Surrogate-model predictions

{"compound": "Ccce AuSn4(010) on P42/mnm SnO2(100)", "method": "ML-estimated r²SCAN+rVV10", "remark": "this method failed a lab check: work of separation", "work of separation W_sep [J/m2]": 0.8}
{"compound": "C2/m CuNbO3(110) on I4/mmm SnF4(001)", "method": "ML-estimated r²SCAN+rVV10", "work of separation W_sep [J/m2]": 0.4}
{"compound": "TaSi2(0001) (C40 type)/Li(110) interface", "method": "ML-estimated r²SCAN+rVV10", "remark": "this method has passed no lab check, and failed one on pairs that react", "work of separation W_sep [J/m2]": 2.1}
{"compound": "P6_3/mmc Nb4AlC3(0001) on a F-43m ZnS(110) substrate", "method": "ML-estimated r²SCAN+rVV10", "remark": "this method failed a lab check: work of separation", "work of separation W_sep [J/m2]": 2.5}
{"compound": "P6_3/mmc Mo2GaC(0001) on a R-3m RbDyO2(0001) substrate", "method": "ML-estimated r²SCAN+rVV10", "remark": "this method failed a lab check: work of separation", "work of separation W_sep [J/m2]": 0.4}
{"compound": "Fm-3m RbH(110) on an I4/mmm Th2N2Te(103) substrate", "method": "ML-estimated r²SCAN+rVV10", "work of separation W_sep [J/m2]": 0.6}
{"compound": "Fm-3m LaMg3(110) on an Im-3m Li(110) substrate", "method": "ML-estimated r²SCAN+rVV10", "work of separation W_sep [J/m2]": 1.3}
{"compound": "P4/nmm HfSiS(001) on a Pnma Ca2Sn(100) substrate", "method": "ML-estimated r²SCAN+rVV10", "remark": "this method failed a lab check: work of separation", "work of separation W_sep [J/m2]": 0.7}